Estimates, from a fitted model

For each compound: ML-estimated lattice constant [angstroms]; ML-estimated atomic volume [Å³]
GdFeSnF [P4/nmm] 4.168, 18.61
LaSn0.5Pb2.5 [Pm-3m] 4.877, 29.4
Mg2NBr [R-3m] 3.402, 15.47
tetragonal Hg2Pb [I4/mmm] 5.578, 25.5
tetragonal Yb3Se2F4 [I4/mmm] 4.118, 16.78
hexagonal LiNd3GeTe7 [P63] 10.84, 30.0
cubic Cd8Co17Cr17Fe17Mn8Ni33 [Fm-3m] 4.029, 12.45
hexagonal Nd16Rh3Al10 [P-62m] 9.69, 25.7